Estimates, from a fitted model

For each compound: ML-estimated Debye temperature [K]; ML-estimated coefficient of thermal conductivity [W/m·K]; ML-estimated enthalpy of formation from the elements [eV per atom]; ML-estimated bulk modulus [GPa]; ML-estimated mean atomic volume [Å³]
CsCo$_2$Se$_3$ is 161 1.68 -0.66 21.8 26
Al$_2$V$_3$ [R-3m, no. 166] is 497 18.3 -0.25 140 14.4
BaGeFeAs$_2$ [I4/mmm, no. 139] is 266 1.66 -0.62 57 23
Pt0.9Au0.1 is 236 57 0.02 272 15.1
GdIn$_2$ is 202 12.9 -0.58 60 26
NdCd$_3$Ta$_4$O$_{12}$ is 356 1.39 -2.71 146 13.5
MnSb$_2$ (manganese diantimonide) is 246 9.4 -0.13 49.2 23
BaCaZn2Sn2 is 246 1.62 -0.55 40.3 28
MgCu$_2$Sb$_2$ is 254 25.6 -0.21 66 20
Ag$_2$Se$_{0.3}$Te$_{0.7}$ is 149 0.252 -0.12 60 22
Sb$_{1.8}$Nb$_{0.2}$O$_3$ is 284 1.56 -1.61 40.3 16.1
LaCu$_3$Os$_{0.2}$Ru$_{3.8}$O$_{12}$ is 472 4.88 -1.39 229 10.5
PrCuGe is 299 9.3 -0.70 84 21
SrGa$_{0.35}$Al$_{0.65}$Si is 325 12.4 -0.48 53 25
Gd$_2$ZnTeS$_3$ is 234 1.30 -1.79 57 25
Na$_2$AuIn is 182 48.7 -0.31 35.2 23
Te$_3$Ga is 178 1.12 -0.28 24.5 32
HoIn$_2$ is 211 17.4 -0.55 64 25
DyRh5Ge3 is 335 12.3 -0.76 172 15.6
Gd$_2$B$_3$ [I-43d, no. 220] is 440 17.4 -0.58 117 14.4
PdPtS$_5$ is 269 12.6 -0.34 51 18.8
GdRhSi [P-62m, no. 189] is 287 8.2 -1.05 120 18.3
EuCo$_2$Ge$_{0.05}$Si$_{1.95}$ is 334 19.4 -0.65 93 15.7
Ba0.2Sr1.8SnO4 is 444 2.34 -2.77 128 14.8